{"formula": "hafnium palladium carbide (Hf₃Pd₇C₂)", "sg": "R3̄m, #166", "xc": "ML-r²SCAN", "shear modulus [GPa]": 68}
{"formula": "Hf", "sg": "P6/mmm, #191", "case": "dilute Sn impurity", "xc": "ML-r²SCAN", "heat of solution from its element [eV]": -0.7}
{"formula": "ordered CdSnSb₀.₅As₁.₅", "sg": "C2, #5", "case": "300 K", "xc": "ML-r²SCAN+rVV10", "isotopically pure lattice thermal conductivity [W/(m K)]": 6}
{"formula": "luzonite-type In₀.₂₅Ga₀.₇₅As", "case": "Mg_In defect", "xc": "ML-r²SCAN+rVV10 with HSE06 band edges", "remark": "further charges may be stable", "transition level above valence band (0/-1) [eV]": 0.0}